Estimates, from a fitted model

For each compound: ML-estimated fundamental band gap [electronvolts]; ML-estimated Debye temperature [kelvin]; ML-estimated shear modulus G [GPa]
SrZn₀.₉Mg₀.₁SO is 3.57 330 35.1
GaAs0.99Bi0.01 is 1.29 340 45.8
NaIn₂CuS₄ is 1.76 250 19.3
tetragonal CrS₃ [#114] is 1.06 360 33.1
LiCu₂.₇Sn₂N₀.₃O₆ is 2.14 380 42.6
In₀.₃Al₀.₉As₀.₇P₀.₁ is 1.47 310 32.2
InSb3Te6 is 0.32 160 15.7
Pr2Sc6NiSeS12 is 1.22 350 38.1
La₀.₅₇Ba₂.₄₃Cu₃O₇.₁ is 1.05 380 54
YPbBrO2 [I4/mmm] is 3.50 220 25.0
Rb3TbCl6 is 6.39 160 7.7
Cr0.5Sc0.5AgP2S6 [P2/c] is 1.48 240 15.8
Ca9B2C4Cl7.2F0.8 is 2.42 350 23.8
CoVS3 is 0.45 330 33.0
tetragonal Li₁.₃ZnCu₀.₇SnS₄ [#82] is 2.02 310 23.3
WO0.08S1.92 is 2.09 260 42.4
Se₀.₉₅S₀.₀₅ is 1.91 150 9.3
Li₄TiO₄ is 5.04 690 54
SbSeRh is 0.74 330 68
rhombohedral AgCrO₀.₀₆S₁.₉₄ [#166] is 1.09 220 29.2
Ga₅Si₃N is 0.95 380 51
BaCu₀.₂₅Ag₀.₇₅SbSe₃ is 1.43 180 16.9
Rb₄(HfSe₅)₃ is 1.88 170 12.3
Tl2Zn3S4 is 2.50 210 20.1